{"formula": "Li3OsTa2O6(BO3)2", "sg": "Ima2, orthorhombic", "xc": "ML-r2SCAN meta-GGA", "estimated band gap [eV]": 1.0}
{"formula": "amorphous Y37Si33Zr30 oxide", "xc": "ML-r²SCAN+rVV10", "remark": "a learned potential made the glass", "formation energy [eV/atom]": -3.5}
{"formula": "Sr4CaZr2Zn2O11", "sg": "P-1", "xc": "ML-r2SCAN meta-GGA", "electronic permittivity": 4.0}
{"formula": "Ba0.5Sr0.5Hf0.75Ti0.25O3/BaTiO3 heterojunction, strained to GdScO3 (001)", "xc": "an ML model of a dielectric-dependent hybrid + spin-orbit coupling", "remark": "this method failed a lab check", "hole barrier from the first layer into the second [eV]": -0.6}
{"formula": "Ag2CdSiSe4", "sg": "Pmn2_1, orthorhombic", "xc": "ML-optB86b-vdW", "formation energy [eV/atom]": -0.3}
{"formula": "Cu-Fe-Sn compound Cu2Fe3Sn2", "sg": "R3m, rhombohedral", "xc": "ML-r2SCAN meta-GGA", "plasma frequency [eV]": 4.9}
{"formula": "β-Al0.75Ga1.25O3/β-In0.25Ga1.75O3 on β-Al0.75In0.25GaO3(001)", "xc": "an ML model of a dielectric-dependent hybrid + spin-orbit coupling", "remark": "this method failed a lab check", "electron barrier from the first layer into the second [eV]": -0.8}
{"formula": "AlIn3SiN6", "sg": "Cm, monoclinic", "case": "Vac_N migration, ion charge: -3, path: the easiest", "xc": "ML-HSE06 on a learned potential's paths", "migration barrier [eV]": 1.4}
{"formula": "Ta in Ni at 550 K", "xc": "ML-r2SCAN meta-GGA", "free energy of segregation to grain boundaries [eV]": -0.5}
{"formula": "SrInGeMoPt", "sg": "P3m1, trigonal", "xc": "ML-r2SCAN meta-GGA", "plasma frequency [eV]": 3.3}
{"formula": "amorphous Sb32Te68", "xc": "ML-HSE06 hybrid DFT", "remark": "a learned potential made the glass", "estimated gap without tail states [eV]": 1.1}
{"formula": "crystalline Ti3WC4/amorphous ZrO2", "xc": "ML-r2SCAN meta-GGA", "remark": "a learned potential made the glass; this method failed a lab check", "effective work function [eV]": 4.1}
{"formula": "β-tin tetraborate", "case": "substitutional Mg impurity at the B site (MgB)", "xc": "ML-r²SCAN with HSE06 band edges", "remark": "further charges may be stable", "transition level above valence band (0/-1) [eV]": 1.0}
{"formula": "cesium nickel sodium fluoride (Cs2NiNa3F12)", "sg": "R-3m, rhombohedral", "xc": "ML-r2SCAN meta-GGA", "formation energy [eV/atom]": -2.3}
{"formula": "copper antimonide (CuSb2)", "sg": "Pa-3, cubic", "xc": "ML-r²SCAN+rVV10", "shear modulus [GPa]": 33}
{"formula": "bilayer LiAlP2S6", "xc": "ML-r²SCAN+rVV10", "remark": "this method failed a lab check", "work of separation [J/m²]": 0.23}